Surrogate-model predictions

hafnium (0001) bonded to ruthenium diboride (110) (ruthenium diboride type) / estimated r2SCAN+rVV10 (remark: this method has passed no lab check, and failed one on pairs that react) / ideal work of separation (W_sep) 5.38 J/m^2
Pm-3n Nb3Pt(100) on I4/mcm Zr2Ni(101) / estimated r2SCAN+rVV10 / separation work 4.24 J/m^2
tetragonal titanium aluminide (110)/fcc copper (111) / estimated r2SCAN+rVV10 / separation work 3.21 J/m^2
rhombohedral LaCuO3 (11-20)/D8m pentavanadium trisilicide (110) / estimated r2SCAN+rVV10 / separation work 4.81 J/m^2
rhombohedral strontium nitride bromide (10-14)/orthorhombic Sr2Sn (001) / estimated r2SCAN+rVV10 / separation work 0.75 J/m^2
β-W (110)/α-MoGe2 (001) / estimated r2SCAN+rVV10 / separation work 4.59 J/m^2
cubic ZrRu (100)/cubic sodium selenide (111) / estimated r2SCAN+rVV10 (remark: this method failed a lab check: work of separation) / separation work 1.02 J/m^2
P6/mmm TaB2(0001) on Im-3m Mo(110) / estimated r2SCAN+rVV10 / separation work 5.73 J/m^2
Y(0001) on KCl(001) (rock salt structure) / estimated r2SCAN+rVV10 (remark: this method failed a lab check: a work of adhesion's change between two substrates) / ideal work of separation (W_sep) 0.45 J/m^2
cubic AuZn (100)/tetragonal silver gallium selenide (101) / estimated r2SCAN+rVV10 (remark: this method failed a lab check: work of separation) / separation work 1.34 J/m^2
platinum (111) bonded to lithium phosphate (110) (lithiophosphate type) / estimated r2SCAN+rVV10 (remark: this method failed a lab check: a work of adhesion's change between two substrates) / ideal work of separation (W_sep) 0.69 J/m^2
orthorhombic hafnium monosilicide (001)/CaCu5-type YCo5 (10-10) / estimated r2SCAN+rVV10 / separation work 4.17 J/m^2
hcp osmium (0001)/monoclinic indium germanate (010) / estimated r2SCAN+rVV10 (remark: this method failed a lab check: work of separation) / separation work 1.83 J/m^2
cubic iron rhodium (110)/α-GaGeTe (0001) / estimated r2SCAN+rVV10 (remark: this method failed a lab check: work of separation) / separation work 0.77 J/m^2
rhombohedral gallium fluoride (0001)/monoclinic ditellurium pentoxide (10-1) / estimated r2SCAN+rVV10 / separation work 1.15 J/m^2
hexagonal ZrNi3 (10-10)/rocksaline MgMoN2 (10-10) / estimated r2SCAN+rVV10 (remark: this method failed a lab check: work of separation) / separation work 2.33 J/m^2